Machine-learning estimates, not calculations

compound  symmetry  system  theory  result
ZrSiO4  I41/amd  interstitially diffusing Ge in the +4 charge state, zircon-type  estimated r2SCAN  activation energy for migration 0.87 eV
BN  -  Pd interstitial, q = +2, hexagonal  ML-predicted HSE06  migration barrier 0.45 eV
Cu2O  Pn-3m  Mn migration by the interstitial mechanism, cuprite, charge +3  estimated r2SCAN  migration barrier 0.65 eV
ZrO2  -  As_O bound to a nearest-neighbour O vacancy carrying total charge -1, tetragonal  surrogate HSE06  activation energy for migration 3.11 eV
Ni  Fm-3m  iodine migration by the vacancy mechanism, fcc, on Ni's site, paired with a vacancy of Ni  estimated r2SCAN  migration energy 1.35 eV
WS2  P63/mmc  interstitially diffusing Ge with charge +4, bulk 2H  ML-predicted HSE06  diffusion barrier 1.4 eV
SiO2  P3221  +3 state of Cr interstitial, α-quartz  ML-HSE06  migration barrier 0.5 eV
Y3Al5O12  Ia-3d  migration of interstitial Ni, garnet, charge +1  estimated HSE06  kinetic barrier to long-range diffusion 0.47 eV